At the ML-r²SCAN level, ordered K1.2Rb3Na0.8NpO6 in P-4 shows a vibrational free energy at 50 K of 41.9 meV per atom.